Estimated by a model fitted to DFT

At the surrogate HSE06 level, Cu on the Hf site next to a F atom occupying an O site in polar orthorhombic HfO2 (space group Pca21) (remark: shallow levels aren't counted) shows a position of the +1/0 level above the VBM of 0.82 eV.

According to ML-HSE06, a boron atom occupying an aluminum site paired with interstitial oxygen in wurtzite AlN (remark: shallow levels aren't counted) has a E(+1/0) − E_VBM of 0.78 eV.

At the ML-estimated HSE06 level, the 1NN complex of an extra Na atom between lattice sites with the Ge vacancy in rutile GeO2 (remark: shallow levels aren't counted) shows a ε(-2/-3) above the valence band maximum of 1.54 eV.

According to surrogate HSE06, a nearest-neighbor pair of an extra, interstitial N atom and a Zn_Zr substitution in monoclinic ZrO2 (remark: shallow levels aren't counted) has a ε(+3/+1) above the valence band maximum of 0.81 eV.

According to surrogate HSE06, a single Na interstitial as a nearest neighbour of Co at an interstitial site in diamond cubic Si (space group Fd-3m) (remark: shallow levels aren't counted) has a position of the +2/+1 level above the VBM of 0.71 eV.

According to ML-estimated HSE06, a Zr_Si substitution next to an extra, interstitial Fe atom in α-quartz SiO2 (remark: shallow levels aren't counted) has a +2/+1 ionization level above the VBM of 1.55 eV.

According to ML-estimated HSE06, a single Li atom replacing Al in the first coordination shell of F on the O sublattice in α-Al2O3 (remark: shallow levels aren't counted) has a location of ε(+2/+1) above the valence band edge of 0.31 eV.

At the ML-predicted HSE06 level, Pt on C's site next to Te on C's site in cubic diamond (C) (remark: shallow levels aren't counted) shows a transition level for -1/-2 relative to the VBM of 5.16 eV.

According to estimated HSE06, Fe substituting for Ga paired with Y substituting for Ga in wurtzite GaN (space group P63mc) (remark: shallow levels aren't counted) has a +1/0 level, VBM-referenced of 0.06 eV.

According to surrogate HSE06, Mg on Zr's site next to Ta on Zr's site in Hf0.5Zr0.5O2 in hafnia's polar orthorhombic form, with Hf and Zr in alternate (001) planes (remark: shallow levels aren't counted) has a E(-1/-2) − E_VBM of 5.05 eV.

According to surrogate HSE06, B on the Si sublattice next to Fe at a site normally held by Si in 4H-SiC (remark: shallow levels aren't counted) has a transition level above valence band (+1/0) of 0.18 eV.

According to ML-estimated HSE06, a nearest-neighbor pair of an extra, interstitial N atom and Ca replacing a Si atom in β-Si3N4 (space group P63/m) (remark: shallow levels aren't counted) has a ε(+1/0) referenced to the valence band edge of 1.09 eV.

At the surrogate HSE06 level, Al on Ga's site next to P on O's site in β-Ga2O3 (remark: shallow levels aren't counted) shows a +3/+1 level relative to the VBM of 1.89 eV.

According to surrogate HSE06, the nearest-neighbour pair of Be at a site normally held by B and a single Ba atom replacing B in cubic BN (remark: shallow levels aren't counted) has a thermodynamic charge transition level (0/-1) from the valence band of 2.09 eV.

At the estimated HSE06 level, the As_Ga-Hf_Ga complex in zinc-blende GaP (space group F-43m) (remark: shallow levels aren't counted) shows a transition level above valence band (+2/+1) of 0.7 eV.